Estimates for ideal, clean interfaces

| compound | method | remark | work of separation [J m-2] |
|---|---|---|---|
| cubic BaNbO3(100)/monoclinic AlNbO4(20-1) | surrogate r²SCAN+rVV10 | this method failed a lab check: work of separation | 0.84 |
| tetragonal TiH2(101)/tetragonal Mo2B(211) | surrogate r²SCAN+rVV10 | - | 3.6 |
| olivine-type BeAl2O4(100)/tetragonal GeO2(101) | surrogate r²SCAN+rVV10 | - | 2.63 |
| body-centered cubic Li(110)/cubic MgAu(111) | surrogate r²SCAN+rVV10 | - | 2.05 |